Neither calculated nor measured, every value below is a machine-learned model's estimate of what the named method would find. Some random noise has been added.

For a system consisting of the Ti(0001)/AlF3(10-10) (rhombohedral trifluoride structure) boundary decorated with F at 8.3 atoms per nm² (remark: not checked against measurements), the ML-r2SCAN impurity-modified work of separation is about 0.2 J/m2.
The work of adhesion (energy per area to part the interface into relaxed surfaces, leaving the impurity where the energy is lower) obtained with ML-r2SCAN for La(111) on rock salt-type TaC(110) with 5.9e14 S atoms per square centimetre between them (remark: not checked against measurements) is about 3.6 J/m2.
For the interfacial work of separation for the Pt(001)/Hf-ended SrHfO3(010) (orthorhombic perovskite structure) interface with a sheet density of 7.5e14 F atoms per cm² (remark: not checked against measurements), the ML-r2SCAN value is about 1.1 J/m2.
Applied to the In(101)/anti-anatase-type Mo2N(100) boundary decorated with 6.0 atoms/nm² of Mn (remark: not checked against measurements), ML-r2SCAN gives the relaxed interfacial work of separation as about 2.2 J/m².
Within the ML-r2SCAN+rVV10 approximation, the relaxed separation work (lower of the values for leaving the impurity on the film or on the substrate) for an overlayer of Ir(111) on β-YF3-type YF3(111) with Cl at 0.83 monolayer coverage at the buried interface (remark: this method failed a lab check: a work of adhesion's change between two substrates) takes the value 0.8 J/m2.
Density functional theory with ML-r2SCAN puts the work of separation (relaxed separated slabs minus the joined interface, per unit area, with the impurity on its preferred side) for the Au(111)/C40-type TaSi2(11-21) boundary decorated with B at a dose of 1.3e15 cm^-2 (remark: not checked against measurements) at about 1.2 J/m².
As for Ta(110) in contact with BaO(110) (rock salt structure) across an interface containing H at an areal density of 13.9 nm^-2 (remark: this method failed a lab check: a work of adhesion's change between two substrates), the work of separation (relaxed separated slabs minus the joined interface, per unit area, with the impurity on its preferred side) with ML-r2SCAN+rVV10 comes out at 1.0 J/m².
The ML-r2SCAN work of separation for Mo(110) on anti-anatase-type Mo2N(001) with 12.0 Cr atoms per square nanometre where the two meet (remark: not checked against measurements) is 4.5 J/m².
As for a film of AgMg(110) on ilmenite-type ZnTiO3(0001) with 7.9e14 atoms/cm² of H at the interface (remark: not checked against measurements), the interfacial work of separation (both surfaces relaxed, impurity retained by the one that binds it more strongly) with ML-r2SCAN comes out at 1.2 J/m².
Our ML-r2SCAN+rVV10 estimate of the relaxed separation work for the Sc(0001)/ζ-Fe2N-type W2C(111) stack with H at a dose of 3.4e14 cm^-2 between the layers (remark: this method has passed no lab check, and failed one on pairs that react) is 3.6 J/m².
The table lists the ML-r2SCAN+rVV10 interfacial work of separation for the La(001)/B-ended aluminium diboride-type TiB2(0001) interface with F at a dose of 2.1e14 cm^-2 (remark: this method has passed no lab check, and failed one on pairs that react) as 4.3 J/m2.
When the Cu(001)/C40-type TaSi2(0001) interface after the addition of 12.7 N atoms per square nanometre (remark: this method has passed no lab check, and failed one on pairs that react) is treated with ML-r2SCAN+rVV10, the work of separation (relaxed separated slabs minus the joined interface, per unit area, with the impurity on its preferred side) is 1.5 J/m².
We consider a layer of Co(0001) on a substrate of CrB-type VB(111) with F at an areal density of 7.2 nm^-2 sandwiched between them (remark: not checked against measurements), for which the ML-r2SCAN work of adhesion (energy per area to part the interface into relaxed surfaces, leaving the impurity where the energy is lower) is 1.5 J/m².
The table lists the ML-r2SCAN relaxed work of adhesion for a layer of In(101) on a substrate of SrMoO3(110) (cubic perovskite structure) with 6.3e14 atoms/cm² of S sandwiched between them (remark: not checked against measurements) as about 1.1 J/m².
